ML-r2SCAN predicts that trigonal Ca2CuO3 [P-3m1] has a K0 of 124 GPa.
ML-r2SCAN gives triclinic SrCaZn2S2O2 [P-1] (at 300 kelvin) an isotopically pure lattice thermal conductivity of 3.8 W/m·K.
ML-r2SCAN+rVV10 gives melt-quenched amorphous Ge7S56Te37 (remark: a learned potential made the glass) a mass density (ρ) of 3.89 g cm⁻³.
ML-r2SCAN+rVV10 with HSE06 band edges gives hexagonal MoS2(0001) covered by polar orthorhombic ZrO2(100) a valence band offset of the film with respect to the substrate of -2.53 eV.